Compound; Symmetry; Method; Remark; Result
amorphous Si-Al-Sc-O-N (cation ratio Si:Al:Sc = 59:32:9, N/(N+O) = 0.3); -; ML-DFT-HSE06; a learned potential made the glass; predicted bandgap with tail states 4.31 eV
KTaxNb1−xO3 (x = 0.5)/NaTaO3 interface on a (001) GdScO3 substrate; -; an ML model of a dielectric-dependent hybrid + SOC; this method failed a lab check; conduction band discontinuity ΔEc (positive if higher in NaTaO3) 0.72 eV
amorphous P2O5/monolayer WS2 insulator-semiconductor interface; -; ML-r2SCAN with hybrid band edges; "a learned potential made the glass; this method failed a lab check"; conduction-band offset ΔEc (barrier for electrons) 2.28 eV
MgSrNF; R3m, #160; ML-DFT-r2SCAN; -; shear modulus 40.5 GPa